According to ML-r2SCAN with HSE06's shift, amorphous Al89La11 oxide (remark: a learned potential made the glass; this method failed a lab check) has an estimated Tauc gap of 6.29 eV.
According to ML-r2SCAN+rVV10 with HSE06 band edges, Cu2O(110) on a Ge2Sb2Te5(0001) substrate has a valence offset (film less substrate) of -0.35 eV.
According to ML-r2SCAN, SnReN2 (P6_3/mmc, #194) has a formation energy of -0.02 eV per atom.
According to ML-DD-RSH-CAM with spin-orbit coupling, ZnSiO3 (P21) has an estimated band gap of 8.10 eV.
According to ML-HSE06, scandium pyrogermanate (Fd-3m, #227) has an estimated band gap of 5.55 eV.
According to ML-r2SCAN, LiTlZnS2 (I-4m2, #119) has a shear modulus of 16.7 GPa.
At the ML-r2SCAN level, ordered Mg0.8Zn0.2O (C2/m, #12) shows a bulk modulus of 172 GPa.
According to ML-r2SCAN, the magnesium pyrovanadate(010) surface (Fdd2, #43) (from the bulk band edges) has an ionization energy of 8.30 eV.
According to ML-r2SCAN, a single Mg ↔ In site swap in Sr2Mg12In7 (P-6, #174) (charge: 0) has an energy to exchange two nearby atoms of 0.41 eV.
At the ML-r2SCAN on a learned potential's paths level, Mo diffusion via vacancies in ordered W0.25Mo0.75 (P6_3/mmc, #194) (path: the easiest) shows a migration barrier of 1.66 eV.
According to ML-HSE06, the orthorhombic dicalcium germanide(100) surface (from the bulk band edges) has an ionization energy of 2.43 eV.
According to ML-HSE06 + spin-orbit coupling, the interface of GaSb0.875As0.125 with Al0.1875In0.8125As, (001) orientation, at the in-plane lattice constant of ZnS0.0625Te0.9375 (remark: this method failed a lab check) has a hole barrier from the first layer into the second of 0.67 eV.
At the ML-HSE06 level, CdBeS2 (P4_12_12, #92) shows an electronic permittivity of 5.04.
According to ML-r2SCAN, the Hf6Cr2CoB18(110) surface (P4/mmm, #123) has an adsorption energy of H by r2SCAN of -1.03 eV.
At the ML-r2SCAN level, the YMgCu10(01-18) surface (R3m, #160) shows a surface energy of 1.52 J/m².
At the ML-r2SCAN level, the ScH2/InGaAs2(110) interface shows an interface energy of 0.33 J/m².